crystal & method & remark & formation energy [eV atom⁻¹] \\
\hline
melt-quenched amorphous (Ga2O3)0.432(Na2O)0.369(ZrO2)0.198 & ML-r2SCAN+rVV10 & a learned potential made the glass & -2.23 \\
amorphous Y51Hf49 oxynitride with 33% N & ML-r2SCAN+rVV10 & a learned potential made the glass & -3.08 \\